ML estimates (not simulated directly).

When MnIn18Ga17As35Se (Pm) is calculated with ML-HSE, the high-frequency dielectric constant ε$_{∞}$ is 10.9.